Estimates, from a fitted model

Columns: ML-estimated Debye characteristic temperature [kelvins]; ML-estimated mean atomic volume [Å³]
NaP2S6Zr: 237 23
BaBe2Sb2: 279 24
BiGdRh: 196 23
Er8Nb7Ni3: 203 22
Lu0.4As0.6V6Sn6: 385 18.1
GaNi3O [Pm-3m]: 342 10.9
As2BeCo2: 358 12.8
Ge15Mn12Tb2: 460 15.1
Hf1.92Sn1.08Pd2: 247 18.6
BPPd: 430 12.4
LiPdSb: 246 17.8
Pb0.96Bi1.04Pd: 151 24
Zn0.6Fe0.4S: 308 19.2
GdNiSb2: 244 22
Ca2P2Sr: 322 28
Nd0.73Y0.27: 171 34